Estimates from a network trained on simulations for possibly hypothetical materials (not simulated directly)

* YNbO3 in C2/m: ML-HSE high-frequency relative permittivity 6.29
* Sc<sub>2</sub>W<sub>2</sub>O<sub>9</sub> in P2<sub>1</sub>/c, No. 14: ML-HSE high-frequency relative permittivity 4.64
* Cs2CeBi2Se3S3 in C2: ML-r2SCAN and r2SCAN+rVV10 high-frequency relative permittivity 7.22
* RbBeZn2(BO3)2F in P-31c: ML-HSE high-frequency relative permittivity 2.53
* BeHgGe<sub>2</sub>Sb<sub>4</sub> in I-4, No. 82: ML-r²SCAN clamped-ion permittivity ε<sub>∞</sub> computed with the r2SCAN functional 19.4
* C<sub>22</sub>H<sub>14</sub>Br<sub>2</sub>F<sub>4</sub>N<sub>6</sub>O<sub>2</sub>Zn in C2, No. 5: ML-r²SCAN clamped-ion permittivity ε<sub>∞</sub> computed with the r2SCAN functional 2.84
* YV<sub>9</sub>MoO<sub>16</sub> in P-4m2, No. 115: ML-HSE high-frequency relative permittivity 7.24
* Li<sub>7</sub>Ta<sub>3</sub>Ag<sub>14</sub>Te<sub>6</sub>S<sub>12</sub> in Cm, No. 8: ML-r2SCAN and PBEsol+U high-frequency relative permittivity 5.94
* HfSi2O6 in C2/c: ML-HSE high-frequency relative permittivity 2.81
* Gd<sub>3</sub>GaO<sub>6</sub> in Cmc2<sub>1</sub>, No. 36: ML-r2SCANh high-frequency relative permittivity 3.86
* Cs<sub>2</sub>Sr<sub>8</sub>Hg<sub>3</sub>SbP<sub>7</sub> in P4mm, No. 99: ML-r²SCAN clamped-ion permittivity ε<sub>∞</sub> computed with the r2SCAN functional 7.67
* copper niobate in C2/m, No. 12: ML-HSE06, on the structure from r2SCAN ion-clamped dielectric constant from the HSE06 hybrid functional 4.62